HfSi2 on GaN(10-10) was studied in ML-DFT (r2SCAN), where its interface energy E_int equals 0.62 J m⁻².
Within ML-r²SCAN+rVV10 with HSE06 band edges, Pb(111)/Ca-terminated CaSnO3(010) is found to have an n-type Schottky barrier height of 0.75 eV.
Si/Si0.5Ge0.4375Sn0.0625 (substrate: Si(110)) was studied in ML-HSE06+SOC (remark: this method failed a lab check), where its Ec(Si0.5Ge0.4375Sn0.0625) - Ec(Si) equals -0.05 eV.
Within ML-HSE06+SOC, Zn0.3125Mg0.6875Se/GaAs0.6875Sb0.3125 (substrate: Si0.5Ge0.5(001)) (remark: this method failed a lab check) is found to have an Ev(Zn0.3125Mg0.6875Se) - Ev(GaAs0.6875Sb0.3125) of -1.94 eV.
β-Al1.25In0.25Ga0.5O3/β-Al0.75In0.5Ga0.75O3 on β-Ga2O3(−201) was studied in an ML model of a dielectric-dependent hybrid+SOC (remark: this method failed a lab check), where its Ec(β-Al0.75In0.5Ga0.75O3) - Ec(β-Al1.25In0.25Ga0.5O3) equals -0.56 eV.
Within ML-DFT (r2SCAN), Ba6Ca8Sc12Pd5Rh3 in P3m1 is found to have a B0 of 24.7 GPa.
bilayer TaNi2Se3 was studied in ML-r²SCAN+rVV10 (remark: this method failed a lab check), where its reversible work of separation per unit interface area equals 0.343 J m⁻².
RaMg5N6 in No. 12 was studied in ML-DFT (r2SCAN), where its estimated electronic band gap equals 0.47 eV.